Estimates for ideal, clean interfaces

When a film of C15 PrMg2(100) on cubic VN(100) is calculated with ML-r2SCAN+rVV10, the work of separation is 2.03 J/m^2.
We ran ML-r2SCAN+rVV10 on a film of tetragonal MoSi2(101) on orthorhombic PtGe2(010) and found that its work of separation is 2.51 J/m^2.
When I4/m Nb5Te4(110) on Pm-3n W(100) is calculated with ML-r2SCAN+rVV10, the work of separation is 2.47 J/m^2.
When a film of orthorhombic ZrPtGe(100) on cubic YSb(100) is calculated with ML-r2SCAN+rVV10, the work of separation is 1.9 J/m^2.
We ran ML-r2SCAN+rVV10 on a film of rhombohedral CuAlO2(01-12) on cubic SiC2N4(100) and found that its work of separation is 1.03 J/m^2.
We ran ML-r2SCAN+rVV10 on a film of bcc Cr(110) on β-W(111) and found that its work of separation is 4.7 J/m^2.
We ran ML-r2SCAN+rVV10 on a film of bcc K(110) on body-centered tetragonal In(110) and found that its work of separation is 0.78 J/m^2.
We ran ML-r2SCAN+rVV10 on a film of orthorhombic W2C(010) on columbite MgNb2O6(010) (remark: this method failed a lab check: work of separation) and found that its work of separation is 3.01 J/m^2.
We ran ML-r2SCAN+rVV10 on a film of orthorhombic Ba3P4(110) on half-Heusler NbFeSb(100) and found that its work of separation is 1.97 J/m^2.
When a film of tetragonal Ni3P(101) on orthorhombic CsS(010) is calculated with ML-r2SCAN+rVV10 (remark: this method failed a lab check: work of separation), the work of separation is 1.26 J/m^2.
We ran ML-r2SCAN+rVV10 on a film of cubic CoAl2O4(100) on cubic IrP3(100) and found that its work of separation is 1.85 J/m^2.
We ran ML-r2SCAN+rVV10 on a film of cubic YbHg(110) on orthorhombic ZrPtGe(100) and found that its work of separation is 2.43 J/m^2.
We ran ML-r2SCAN+rVV10 on a film of orthorhombic NiSi(011) on orthorhombic GeAsSe(001) (remark: this method failed a lab check: work of separation) and found that its work of separation is 0.55 J/m^2.
We ran ML-r2SCAN+rVV10 on Pm-3m AuZn(111) on Pnma TiB(101) and found that its work of separation is 3.42 J/m^2.
We ran ML-r2SCAN+rVV10 on P4/mmm TiAl(110) on P63/mcm Sc5Ge3(0001) and found that its work of separation is 2.34 J/m^2.
When a film of tetragonal W5Si3(100) on Ruddlesden-Popper Ba2ZrS4(001) is calculated with ML-r2SCAN+rVV10 (remark: this method failed a lab check: work of separation), the work of separation is 1.33 J/m^2.
When a film of defect chalcopyrite ZnIn2Se4(100) on spinel ZnCr2O4(100) is calculated with ML-r2SCAN+rVV10, the work of separation is 1.32 J/m^2.
We ran ML-r2SCAN+rVV10 on the La(111)–N-terminated Ta2N(0001) interface (remark: this method has passed no lab check, and failed one on pairs that react) and found that its work of separation is 3.12 J/m^2.
We ran ML-r2SCAN+rVV10 on Cmcm Pd3S(001) on Pm-3m Na3OCl(100) (remark: this method failed a lab check: work of separation) and found that its work of separation is 1.52 J/m^2.
When the Sb(0001)–MgF2(100) interface is calculated with ML-r2SCAN+rVV10 (remark: this method failed a lab check: a work of adhesion's change between two substrates), the work of separation is 0.21 J/m^2.
When P-4m2 AlGaAs2(001) [zincblende (100)] on Fm-3m BaO(100) is calculated with ML-r2SCAN+rVV10, the work of separation is 1.21 J/m^2.
We ran ML-r2SCAN+rVV10 on Pnma BaI2(001) on Cmc21 Al4CO4(110) and found that its work of separation is 0.64 J/m^2.
When a film of NaTl-type LiGa(111) on tetragonal FeNi(100) is calculated with ML-r2SCAN+rVV10, the work of separation is 2.43 J/m^2.
When a film of monoclinic NbSe3(001) on cubic Rb2Te(110) is calculated with ML-r2SCAN+rVV10 (remark: this method failed a lab check: work of separation), the work of separation is 0.38 J/m^2.